# A fitted model's guesses for possibly hypothetical materials (not calculations)

* ThGd<sub>2</sub>S<sub>5</sub> [Pnma]: ML-r2SCAN hole effective mass 0.91 m_0
* Au<sub>2</sub>Pd<sub>8</sub>Y [C2/m], Pd and Y on each other's sites, charge: 0: ML-r2SCAN formation energy of a close antisite pair 0.99 eV
* YMg2Pt3 [P4/mmm]: ML-r2SCAN B<sub>0</sub> 122 GPa
* ZrMg<sub>2</sub>S<sub>4</sub> [Pnma]: ML-r²SCAN+rVV10 average lattice thermal conductivity κ<sub>L</sub> at 300 K without isotope scattering (Boltzmann transport equation, r2SCAN) 3.01 W/mK
* NiAlF5 [C2/c], (10-1) surface: ML-r2SCAN ionization potential (IP) 8.00 eV
* CdGeP<sub>2</sub> [I-42d], P-on-Ge antisite defect: ML-r²SCAN with HSE06 band edges (remark: further charges may be stable) (1+/0) thermodynamic transition level above the valence band edge 1.55 eV
* ZnS<sub>0.625</sub>Te<sub>0.375</sub>/GaAs heterojunction, pseudomorphic on Al<sub>0.5</sub>Ga<sub>0.5</sub>As(001): ML-HSE06 with spin–orbit coupling (remark: this method failed a lab check) CBM of GaAs relative to ZnS<sub>0.625</sub>Te<sub>0.375</sub> -0.26 eV
* GaAs<sub>0.75</sub>P<sub>0.25</sub>/In<sub>0.25</sub>Ga<sub>0.75</sub>As heterojunction, pseudomorphic on GaAs(001): ML-HSE06 with spin–orbit coupling (remark: this method failed a lab check) CBM of In<sub>0.25</sub>Ga<sub>0.75</sub>As relative to GaAs<sub>0.75</sub>P<sub>0.25</sub> -0.38 eV
* Ca<sub>8</sub>TeAsPSeN<sub>2</sub> [P1]: ML-r2SCAN (remark: without LO-TO splitting) maximum zone-center phonon frequency (no LO-TO splitting) 456 cm^-1
* ZnAg<sub>2</sub>La<sub>6</sub> [P-3m1], (10-12) slab: ML-r2SCAN E<sub>surf</sub> 0.79 J/m^2
* CuKS [Pnma], Zn substituting for Cu: ML-r²SCAN+rVV10 with HSE06 band edges (remark: further charges may be stable) (1+/0) thermodynamic transition level above the valence band edge 1.99 eV
* Sc3O [R-3m]: ML-r2SCAN (remark: without LO-TO splitting) maximum zone-center phonon frequency (no LO-TO splitting) 391 cm^-1
* In0.125Al0.875N/In0.0625Ga0.9375N on Al0.375Ga0.625N(0001): ML-HSE06 with spin–orbit coupling (remark: this method failed a lab check) CBM of In<sub>0.0625</sub>Ga<sub>0.9375</sub>N relative to In<sub>0.125</sub>Al<sub>0.875</sub>N -0.81 eV
* Ni<sub>15</sub>Co<sub>4</sub>V [P4/mmm]: ML-r2SCAN shear modulus 105 GPa
* ML GeS contacted by CoSi<sub>2</sub> (111): ML-r²SCAN+rVV10 unrelaxed W<sub>sep</sub> 1.18 J/m^2
* amorphous SiO2/HfO2 with an oxide layer of 75% Ac and 25% Ho: ML-r2SCAN (remark: a learned potential made the glass; this method failed a lab check; the HfO2 is largely crystalline) ΔV<sub>T</sub> -0.538 V
* (Nb,Ta)O<sub>x</sub>-inserted amorphous SiO<sub>2</sub>/HfO<sub>2</sub> at a cation dose of 3.6×10¹⁴ cm⁻² (50% Nb, 50% Ta): ML-r2SCAN (remark: a learned potential made the glass; this method failed a lab check; the HfO2 is largely crystalline) ΔV<sub>T</sub> -0.224 V
* amorphous Ta40Si31Sr29 oxynitride with 25% N: an ML model of a learned potential density ρ 5.46 g cm⁻³
* NaCl (100) (Fm-3m)/ZnO (11-20) (P6<sub>3</sub>mc) heterojunction: ML-r²SCAN+rVV10 with HSE06 band edges VBM of NaCl relative to ZnO -1.46 eV
* Ba4La3Y3Pt4 [P21/c]: ML-r2SCAN plasma frequency 1.44 eV
* Ga<sub>2</sub>Te<sub>5</sub> [P4/nnc], (110) slab, from the bulk band edges: ML-HSE06 ionization potential (IP) 5.11 eV
* Bi2Se3O12 [C2/c]: ML-r2SCAN B<sub>0</sub> 40.9 GPa
* a-Ga<sub>25</sub>Ge<sub>48</sub>Te<sub>27</sub>: ML-r²SCAN with HSE06's shift (remark: a learned potential made the glass; this method failed a lab check) estimated E<sub>Tauc</sub> 0.63 eV
* Cu2NiTiO4 [P2/c]: ML-HSE06 estimated bandgap 2.53 eV
* Pd<sub>2</sub>Ag<sub>2</sub>Zn<sub>9</sub>Sc<sub>9</sub>Ba<sub>6</sub> [I-42m]: ML-r2SCAN shear modulus 15.5 GPa
* Pd<sub>3</sub>Rb<sub>2</sub>Se<sub>4</sub> [Fddd], Br substituting for Se, in the growth environment that most promotes this defect: ML-r²SCAN+rVV10 with HSE06 band edges (remark: further charges may be stable) defect formation energy at mid-gap 1.64 eV
* ML ZrS<sub>2</sub> contacted by Ga (010): ML-r²SCAN+rVV10 with HSE06 band edges (remark: this method failed a lab check) Schottky barrier height for electrons 0.37 eV
* amorphous Al74Sr15B11 oxide: ML-r²SCAN with HSE06's shift (remark: a learned potential made the glass; this method failed a lab check) estimated E<sub>Tauc</sub> 5.64 eV
* monolayer Sb2Te3 on Ga(010): ML-r²SCAN+rVV10 with HSE06 band edges (remark: this method failed a lab check) Schottky barrier height for electrons -0.22 eV
* AuGa3O6 [P-1], at 300 K: ML-r2SCAN isotopically pure lattice thermal conductivity 11.4 W/mK
* Dy(OH)2Cl [P21/m]: ML-HSE06, on the structure from r²SCANh optical dielectric constant ε<sub>∞</sub> calculated with HSE06 3.20
* YAg (100) (Pm-3m) grown on BaTiO<sub>3</sub> (100) (P4mm): ML-r²SCAN+rVV10 (remark: this method failed a lab check) separation work 3.24 J/m^2